Estimates, from a fitted model

For each compound: ML-estimated band gap [electron-volts]; ML-estimated average volume per atom [Å³ per atom]
LaRbTe3O8: 3.6 17.78
Hf0.9Ti0.1O2: 4.1 11.40
Cd0.9Y0.1O: 2.7 13.81
ZnErRbS3: 3.3 25.1
Ag3.1Ba6Sn3.9S16: 2.0 26.2
Ga1.65Cu0.24Se2.76: 1.8 24.1
Sr2Si2O6F0.95Cl0.05: 7.3 14.07
Au2NiO4: 1.7 11.91
As2Te2S: 0.9 26.1
LiInSe4O10: 4.4 14.62
Cd3S2Br2: 2.7 25.7
GaInCdTeS3: 2.5 26.3
Cs2BrCl5Pb: 2.8 32.6
SnEuAg2S4: 1.9 23.4
Rb1.25Cs0.75Cu3O4: 1.6 17.56
orthorhombic PtSnS [Pbcn]: 0.75 19.07
NaGa2Te3Br [Fm-3m]: 1.8 31.0
SnHfTe3: 0.27 31.0
BaMnLi3N3: 1.0 12.67
NaCo0.48Sn1.52Te4: 0.67 32.3
Eu2Ge2O7: 3.5 13.47
BaCs4Se3: 3.4 42.6
HgHo2Se4: 1.3 27.3
NdAl0.1Ga0.9O3: 4.8 11.61